Task: estimate the ML-r2SCAN+rVV10 result for C7H7ClCuNO (space group P21/c).
Answer: electron effective mass m* 5.5 m0

Q: What does ML-r2SCAN+rVV10 give for Cs3Rb3CaYbCl11 (space group Cmc21)?
A: The electron effective mass m* is 43 m0.

Q: What does ML-r2SCAN+rVV10, without spin-orbit coupling, over all directions give for C4H10Bi (space group P21/c)?
A: The electron effective mass m* is 0.82 m0.

Q: What does ML-r2SCAN give for V2MoO8 (space group C2/m)?
A: The electron effective mass m* is 0.82 m0.